Estimated by a model fitted to DFT

estimated HSE06 hybrid DFT run on monoclinic HfO2 in P21/c, Al on Hf's site next to Lu on Hf's site finished: pairing energy (neutral pair from neutral constituents, > 0 is attractive) = 1.52 eV